ML-DFT-r2SCAN predicts that Mo and W on each other's sites in MoW3 (Immm) (charge: 0) has a close anti-site pair energy of -0.01 eV.